Machine-learning estimates, not calculations

Crystal  Space group  Case  Theory  Remark  Result
monoclinic HfO2  -  As_Hf-Li_Hf complex  ML-predicted HSE06  shallow levels aren't counted  transition level for +1/0 relative to the VBM 0.98 eV
β-Ga2O3  C2/m  nearest-neighbor pair of carbon replacing an oxygen atom and carbon replacing a gallium atom  ML-estimated HSE06  -  pair binding energy for a Fermi level at the conduction band's bottom 3.17 eV
tetragonal SrTiO3  I4/mcm  1NN complex of one Sn atom in place of a host Sr atom with N occupying one O site  ML-estimated HSE06  shallow levels aren't counted  thermodynamic charge transition level (+4/+1) from the valence band 1.57 eV
4H-SiC  -  Ge on C's site next to Pt on Si's site  ML-HSE06  shallow levels aren't counted  +1/0 ionization level above the VBM 0.64 eV
alpha-Al2O3  R-3c  Be_Al-Cu_i complex  estimated HSE06  shallow levels aren't counted  location of ε(0/-2) above the valence band edge 7.64 eV
cubic ZnSe  -  N_i defect and substitutional F on the Se site on neighbouring sites  estimated HSE06  -  binding energy for F_Se(+1) + N_i(-1) → F_Se–N_i(0) 1.57 eV
GeO2  P42/mnm  interstitial tungsten diffusion, rutile, charge +2  estimated r2SCAN  -  migration barrier 2.05 eV
β-Si3N4  -  As_N-C_N pair  ML-HSE06  -  binding energy evaluated at the conduction band's bottom -0.1 eV
In0.5Ga0.5As, with In and Ga in alternate (001) planes (the real alloy is mostly random)  -  Mg substituting for In paired with a S_As substitution  surrogate HSE06  -  binding energy for Mg_In(-1) + S_As(+1) → Mg_In–S_As(0) 0.56 eV
hexagonal La2O3  -  As replacing an O atom paired with substitutional Hf on the La sublattice  estimated HSE06  -  energy gain upon As_O(-1) + Hf_La(+1) → As_O–Hf_La(0) 0.91 eV
rutile SnO2  P42/mnm  one Ba atom in place of a host Sn atom and a vacancy left by a missing O atom on neighbouring sites  ML-estimated HSE06  -  binding energy (positive if they attract) (Ba_Sn(0) + v_O(+2) → Ba_Sn–v_O(+2)) 1.61 eV
HfZrO4  Pc  nearest-neighbor pair of a vacancy on the Hf site and Be in place of one Hf atom, an ordered alloy  surrogate HSE06  -  binding energy of the complex formed via Be_Hf(-2) + v_Hf(-1) → Be_Hf–v_Hf(-3) 0.7 eV
BN  -  K_int^+1, hexagonal  ML-r2SCAN  -  diffusion barrier 0.32 eV
rock-salt MgO  -  Zn_Mg-V_O pair  ML-HSE06  shallow levels aren't counted  transition level above valence band (+2/+1) 2.65 eV
α-quartz SiO2  -  Cd on Si's site next to Zn on Si's site  ML-estimated HSE06  -  binding energy (positive if they attract) (Fermi level at the conduction band's bottom) -2.51 eV
tetragonal zirconium dioxide  -  vanadium hopping between interstitial positions, 3+ charge state  ML-r2SCAN  -  migration barrier 1.84 eV
AlN  P63mc  iodine migration by the vacancy mechanism, wurtzite, on N's site, paired with a vacancy of N, charge +3  surrogate r2SCAN  -  hopping barrier for long-range diffusion 4.65 eV
bulk 2H-MoS2  -  Ag_Mo-Sr_Mo pair  ML-estimated HSE06  shallow levels aren't counted  0/-1 charge-state transition energy above the VBM 0.36 eV
Si-I  -  Co atom at an interstitial site next to a Ni interstitial  ML-HSE06  shallow levels aren't counted  +1/0 level below the conduction band minimum 0.12 eV
C-type Sc2O3  -  one Ti atom in place of a host Sc atom immediately neighbouring the Sc monovacancy  surrogate HSE06  -  binding energy (positive if they attract) (Ti_Sc(0) + v_Sc(-3) → Ti_Sc–v_Sc(-3)) 0.28 eV
diamond  -  Sn_C-Cl_i complex  surrogate HSE06  -  binding energy associated with Sn_C(0) + Cl_i(-1) → Sn_C–Cl_i(-1) 0.91 eV
wurtzite BeO  -  Hf on Be's site next to interstitial K  estimated HSE06  shallow levels aren't counted  thermodynamic +1/-1 level above the valence band 7.68 eV
zinc-blende SiGe  F-43m  nearest-neighbour configuration of an interstitial Cr atom and the As-on-Si substitution, an ordered alloy  ML-predicted HSE06  -  binding energy of the pair in charge state 0 0.31 eV
TiO2  I41/amd  Si(i) [+2], anatase  ML-estimated HSE06  -  migration barrier 1.38 eV
InGaZnO4  P2/m  complex of Br replacing an O atom and a Ta atom occupying a Ga site, an ordered alloy  ML-estimated HSE06  -  binding energy, neutral complex from neutral partners -0.81 eV
wurtzite ZnO  P63mc  Al occupying one Zn site next to one C atom in place of a host O atom  ML-HSE06  -  fixed-charge binding energy (q = +1) -0.11 eV
cubic Y2O3  -  Hf_Y-Na_i complex  surrogate HSE06  -  binding energy of the complex formed via Hf_Y(0) + Na_i(+1) → Hf_Y–Na_i(+1) 0.2 eV
ZrN  Fm-3m  vacancy-mediated tin diffusion, rock-salt, on Zr's site, paired with a vacancy of Zr  ML-estimated r2SCAN  -  migration energy 3.64 eV
zinc-blende AlAs  F-43m  Mg on Al's site next to interstitial Na  estimated HSE06  -  pair binding energy (Mg_Al(-1) + Na_i(+1) → Mg_Al–Na_i(0)) 0.51 eV
GaP  -  diffusing Se interstitials with charge +2, zinc-blende  ML-r2SCAN  -  migration barrier 1.29 eV
zinc-blende ZnS  -  sulfur vacancy beside substitutional strontium on the zinc sublattice  ML-HSE06  -  binding energy of the pair in charge state -2 0.97 eV
wurtzite GaN  -  complex of Mn at a Ga site and a Zn_Ga substitution  ML-HSE06  -  binding energy (attraction positive) for Mn_Ga(-1) + Zn_Ga(-1) → Mn_Ga–Zn_Ga(-2) -0.48 eV